formula & space group & case & theory & result \\
\hline
Pm-3m RbAu(110) on P63/mmc MoS2(0001) & - & - & ML-r²SCAN+rVV10 with HSE06 band edges & valence band offset ΔE_v (positive if lower in the substrate) 1.54 eV \\
Pd₄Rh & #166 & (202̄5) facet & ML-r2SCAN & surface energy σ 1.76 J/m^2 \\
FeRu & #63 & (041) facet & ML-r2SCAN & WF 4.66 eV \\
N₈ReW₃ & #187 & (0001) facet & ML-r2SCAN & WF 7.00 eV \\